Properties predicted by machine learning (not calculations):

We ran ML-r²SCAN on Co3Ir13 (No. 38) and found that its resistivity scaling figure of merit ρλ for the best axis is 9 ×10⁻¹⁶ Ω m².
When LaBe3Pt2 (No. 26) is calculated with ML-r²SCAN, the resistivity scaling figure of merit ρλ for the best axis is 12 ×10⁻¹⁶ Ω m².
When Sr3Ca3Y8Zn12Sn8 (No. 164) is calculated with ML-r²SCAN, the resistivity scaling figure of merit ρλ for the best axis is 40 ×10⁻¹⁶ Ω m².
We ran ML-r²SCAN on Al4VSi2Rh5Au2 (No. 123) and found that its resistivity scaling figure of merit ρλ for the best axis is 20 ×10⁻¹⁶ Ω m².
We ran ML-r²SCAN on Zn2Ga2Al3 (No. 2) and found that its resistivity scaling figure of merit ρλ for the best axis is 6.9 ×10⁻¹⁶ Ω m².
When Zr8O3N (No. 12) is calculated with ML-r²SCAN, the resistivity scaling figure of merit ρλ for the best axis is 16 ×10⁻¹⁶ Ω m².
When Na4YSe5 (No. 87) is calculated with ML-r²SCAN, the resistivity scaling figure of merit ρλ for the best axis is 14 ×10⁻¹⁶ Ω m².
We ran ML-r²SCAN on Sc6Zn5Sn (No. 65) and found that its resistivity scaling figure of merit ρλ for the best axis is 17 ×10⁻¹⁶ Ω m².
We ran ML-r²SCAN on Y2TaN3 (No. 71) and found that its resistivity scaling figure of merit ρλ for the best axis is 9 ×10⁻¹⁶ Ω m².
When Ti4IrPd (No. 65) is calculated with ML-r²SCAN, the resistivity scaling figure of merit ρλ for the best axis is 11 ×10⁻¹⁶ Ω m².
We ran ML-r²SCAN on Mg2MnRuAs2 (Ibam) and found that its resistivity scaling figure of merit ρλ for the best axis is 31 ×10⁻¹⁶ Ω m².
When ZnSi2Al2 (No. 139) is calculated with ML-r²SCAN, the resistivity scaling figure of merit ρλ for the best axis is 10 ×10⁻¹⁶ Ω m².